{"compound": "InBiO2", "space_group": "No. 166", "method": "ML-DFT (PBEsol)", "resistivity at 300 K [μΩ cm]": 10.3}
{"compound": "NiAu2Sn6", "space_group": "P-3m1", "method": "ML-r2SCAN meta-GGA", "resistivity at 300 K [μΩ cm]": 16.0}
{"compound": "Mo2C", "space_group": "No. 166", "method": "ML-r2SCAN meta-GGA", "resistivity at 300 K [μΩ cm]": 15.0}
{"compound": "Al3Zr5S", "space_group": "No. 193", "method": "ML-r2SCAN meta-GGA", "resistivity at 300 K [μΩ cm]": 118}
{"compound": "HfAu2Ge2", "space_group": "I4/mmm", "method": "ML-PBEsol + spin-orbit coupling", "resistivity at 300 K [μΩ cm]": 45.8}
{"compound": "Bi3ZrHo5NaAs2", "space_group": "No. 119", "method": "ML-PBEsol + spin-orbit coupling", "resistivity at 300 K [μΩ cm]": 73}
{"compound": "Th5CSb3", "space_group": "No. 193", "method": "ML-r2SCAN meta-GGA", "resistivity at 300 K [μΩ cm]": 94}
{"compound": "TaZr3ScC5", "space_group": "No. 160", "method": "ML-r2SCAN meta-GGA", "resistivity at 300 K [μΩ cm]": 21.5}
{"compound": "LaCdCe", "space_group": "No. 194", "method": "ML-DFT (PBEsol)", "resistivity at 300 K [μΩ cm]": 97}
{"compound": "SnHf3C", "space_group": "No. 63", "method": "ML-DFT (PBEsol)", "resistivity at 300 K [μΩ cm]": 27.4}
{"compound": "Au6Ca5Sr", "space_group": "No. 65", "method": "ML-PBEsol + spin-orbit coupling", "resistivity at 300 K [μΩ cm]": 16.6}
{"compound": "ScVSn4", "space_group": "Immm", "method": "ML-r2SCAN meta-GGA", "resistivity at 300 K [μΩ cm]": 61}
{"compound": "Zr4SiC2", "space_group": "No. 63", "method": "ML-r2SCAN meta-GGA", "resistivity at 300 K [μΩ cm]": 42.8}
{"compound": "GaRhY2", "space_group": "No. 225", "method": "ML-r2SCAN meta-GGA", "resistivity at 300 K [μΩ cm]": 30.2}
{"compound": "Nb5Be2La8B17", "space_group": "No. 187", "method": "ML-DFT (PBEsol)", "resistivity at 300 K [μΩ cm]": 57}
{"compound": "Pb3Sm2Si5", "space_group": "No. 148", "method": "ML-r2SCAN meta-GGA", "resistivity at 300 K [μΩ cm]": 51}
{"compound": "Cu2Y", "space_group": "No. 63", "method": "ML-r2SCAN meta-GGA", "resistivity at 300 K [μΩ cm]": 24.6}
{"compound": "WRu", "space_group": "P-3m1", "method": "ML-DFT (PBEsol)", "resistivity at 300 K [μΩ cm]": 22.1}
{"compound": "La3Sb2Se", "space_group": "No. 12", "method": "ML-r2SCAN meta-GGA", "resistivity at 300 K [μΩ cm]": 25.8}
{"compound": "Al7Nb10TaZr4", "space_group": "No. 216", "method": "ML-r2SCAN meta-GGA", "resistivity at 300 K [μΩ cm]": 151}
{"compound": "Pt2Nb2Ca10Li3", "space_group": "No. 139", "method": "ML-r2SCAN meta-GGA", "resistivity at 300 K [μΩ cm]": 57}
{"compound": "AlCu5Co", "space_group": "No. 123", "method": "ML-r2SCAN meta-GGA", "resistivity at 300 K [μΩ cm]": 8.6}
{"compound": "Ga6ON5", "space_group": "No. 156", "method": "ML-r2SCAN meta-GGA", "resistivity at 300 K [μΩ cm]": 30.4}
{"compound": "Pt3Ge", "space_group": "R-3", "method": "ML-r2SCAN meta-GGA", "resistivity at 300 K [μΩ cm]": 51}
{"compound": "HfPPd5Pt", "space_group": "No. 8", "method": "ML-r2SCAN meta-GGA", "resistivity at 300 K [μΩ cm]": 33.3}
{"compound": "HfBSb7C", "space_group": "Cmcm", "method": "ML-PBEsol + spin-orbit coupling", "resistivity at 300 K [μΩ cm]": 42.7}
{"compound": "Zr2NbSi2", "space_group": "P4/mbm", "method": "ML-r2SCAN meta-GGA", "resistivity at 300 K [μΩ cm]": 18.3}
{"compound": "Sc3Sb2Te", "space_group": "No. 71", "method": "ML-PBEsol + spin-orbit coupling", "resistivity at 300 K [μΩ cm]": 20.5}
{"compound": "Ba12YAu6", "space_group": "R-3", "method": "ML-r2SCAN meta-GGA", "resistivity at 300 K [μΩ cm]": 176}
{"compound": "AsPt3", "space_group": "No. 59", "method": "ML-r2SCAN meta-GGA", "resistivity at 300 K [μΩ cm]": 36.7}
{"compound": "Pd8BC3", "space_group": "Pm-3m", "method": "ML-r2SCAN meta-GGA", "resistivity at 300 K [μΩ cm]": 47}
{"compound": "PbZnBaSb", "space_group": "No. 139", "method": "ML-r2SCAN meta-GGA", "resistivity at 300 K [μΩ cm]": 65}